ZrPt3 on Cd2SeTe(110) | ML-r2SCAN with HSE06 band edges (remark: this method failed a lab check) | n-type Schottky barrier height -0.1 eV
Ti2Ga3/AlN(000-1) metal-semiconductor junction | ML-r2SCAN with HSE06 band edges (remark: this method failed a lab check) | n-type Schottky barrier height 2.4 eV
AgZn/Si(001) metal-semiconductor junction, with interfacial Sr | ML-r2SCAN with HSE06 band edges (remark: this method failed a lab check) | n-type Schottky barrier height 0.4 eV
Au3Cu on 4H-SiC(000-1) | ML-r2SCAN with HSE06 band edges (remark: this method failed a lab check) | n-type Schottky barrier height 1.3 eV
VPd3/Si(001) metal-semiconductor junction, with interfacial Ti | ML-r2SCAN with HSE06 band edges (remark: this method failed a lab check) | n-type Schottky barrier height 0.6 eV
TaV2 on InGaAs2(110) | ML-r2SCAN with HSE06 band edges (remark: this method failed a lab check) | n-type Schottky barrier height -0.1 eV
W/3C-SiC(001) metal-semiconductor junction | ML-r2SCAN with HSE06 band edges (remark: this method failed a lab check) | n-type Schottky barrier height 0.5 eV
Tl/GaN(000-1) metal-semiconductor junction | ML-r2SCAN with HSE06 band edges (remark: this method failed a lab check) | n-type Schottky barrier height 2.3 eV